Q: What does ML-r²SCAN+rVV10 give for Ti₂Se₂Sb (space group Immm)?
A: The imaginary part of the interband dielectric function at 0.5 eV is 30.3.

Task: estimate the ML-r²SCAN+rVV10 result for AuBa₃N (space group P2₁/m).
Answer: imaginary part of the interband dielectric function at 0.5 eV 31.5

Q: What does ML-r2SCAN give for GaPdMg₃ (space group Pm)?
A: The imaginary part of the interband dielectric function at 0.5 eV is 84.

Task: estimate the ML-r2SCAN result for FeRu3Ga4 (space group Im-3m).
Answer: imaginary part of the interband dielectric function at 0.5 eV 60

Task: estimate the ML-r2SCAN result for SnPdHf (space group P-62m).
Answer: imaginary part of the interband dielectric function at 0.5 eV 26.0

Task: estimate the ML-r2SCAN result for Pt₅Al₂Y (space group Immm).
Answer: imaginary part of the interband dielectric function at 0.5 eV 38.0

Q: What does ML-r2SCAN give for MnSnTa₄ (space group P4/mmm)?
A: The imaginary part of the interband dielectric function at 0.5 eV is 46.

Q: What does ML-r2SCAN give for Sc4PdZn2Ga (space group R-3m)?
A: The imaginary part of the interband dielectric function at 0.5 eV is 52.

Task: estimate the ML-r2SCAN result for NiZnSe₂ (space group P-1).
Answer: imaginary part of the interband dielectric function at 0.5 eV 10.8

Q: What does ML-r2SCAN give for Al₉ZnLa (space group P6₃/mmc)?
A: The imaginary part of the interband dielectric function at 0.5 eV is 180.

Q: What does ML-r2SCAN give for Ba2Ga18Sn6Ru3 (space group Pmmm)?
A: The imaginary part of the interband dielectric function at 0.5 eV is 54.

Q: What does ML-r²SCAN+rVV10 give for Sn₉ScSe₁₅S₂ (space group P-1)?
A: The imaginary part of the interband dielectric function at 0.5 eV is 4.13.

Task: estimate the ML-r2SCAN result for CaZnSn23Rh15 (space group P-6m2).
Answer: imaginary part of the interband dielectric function at 0.5 eV 59

Q: What does ML-r2SCAN give for Sr2Ir2Ge (space group C2/c)?
A: The imaginary part of the interband dielectric function at 0.5 eV is 32.9.

Task: estimate the ML-r2SCAN result for IrFeNbLa (space group F-43m).
Answer: imaginary part of the interband dielectric function at 0.5 eV 72

Task: estimate the ML-r2SCAN result for Tb₁₅Ca₄Sr₅Si₈ (space group P-3m1).
Answer: imaginary part of the interband dielectric function at 0.5 eV 35.6